| crystal | space group | system | functional | defect formation energy E_form of a closely spaced antisite pair [eV] |
|---|---|---|---|---|
| HgGeTe2 | Pm | Ge and Hg on each other's sites, charge: 0 | ML-r²SCAN+rVV10 | 0.07 |
| CeRuH5 | Immm | Ru and Ce on each other's sites, charge: 0 | ML-r2SCAN meta-GGA | 5.47 |
| InV2O4 | I41/amd | V and In on each other's sites, charge: 0 | ML-r²SCAN+U | 1.15 |
| Sc7SiTe5 | Cmcm | Sc and Si on each other's sites, charge: 0 | ML-r2SCAN meta-GGA | 3.54 |
| NiFe4 | P3121 | pair of Ni_Fe and Fe_Ni antisite defects, charge: 0 | ML-r2SCAN meta-GGA | -0.16 |
| Sb4C3 | R-3m | pair of Sb_C and C_Sb antisite defects, charge: 0 | ML-r²SCAN+rVV10 | 3.00 |
| YAsO3 | Pnma | pair of As_Y and Y_As antisite defects, charge: 0 | ML-r2SCAN meta-GGA | 2.49 |
| Mn20Ga5Ir7Se44 | Pm | pair of Ga_Ir and Ir_Ga antisite defects, charge: 0 | ML-r2SCAN meta-GGA | 0.40 |
| Ag5Te4 | I4/m | pair of Ag_Te and Te_Ag antisite defects, charge: 0 | ML-r2SCAN meta-GGA | 1.21 |
| ZrLaIn2 | R-3m | pair of La_In and In_La antisite defects, charge: 0 | ML-r2SCAN meta-GGA | 1.43 |
| Al2HfS5 | Pmc21 | pair of Hf_Al and Al_Hf antisite defects, charge: 0 | ML-r²SCAN+rVV10 | 1.25 |
| Os2VSi | Fm-3m | V–Os exchange defect, charge: 0 | ML-r2SCAN meta-GGA | 0.48 |
| Sm7SbP7Pd7Ru3 | I-4m2 | pair of P_Pd and Pd_P antisite defects, charge: 0 | ML-r2SCAN meta-GGA | 1.64 |
| PbTiO3 | Pbam | pair of Pb_Ti and Ti_Pb antisite defects, charge: 0 | ML-r2SCAN meta-GGA | 2.70 |
| Ca3Si2B6O16 | P-1 | pair of B_Si and Si_B antisite defects, charge: 0 | ML-r2SCAN meta-GGA | 0.87 |
| YAg2In | Fm-3m | Ag and In on each other's sites, charge: 0 | ML-r2SCAN meta-GGA | 0.88 |